Estimated by a model fitted to DFT

Compound; Method; Remark; Result
film of Cu3Au(111) on BaO(001) (rock salt type); ML-predicted r²SCAN+rVV10; this method failed a lab check: a work of adhesion's change between two substrates; interface separation energy 0.8 J/m^2
P-4m2 HgCdTe2(100) [zincblende (110)] on F-43m BN(110); ML-predicted r²SCAN+rVV10; -; work of separation per unit area 0.3 J/m^2
film of orthorhombic ScAlN2(010) [wurtzite (10-10)] on rhombohedral NaHF2(01-12); ML-predicted r²SCAN+rVV10; -; work of separation per unit area 1.5 J/m^2
film of cubic Ir(110) on cubic YB6(110); ML-predicted r²SCAN+rVV10; -; work of separation per unit area 4.3 J/m^2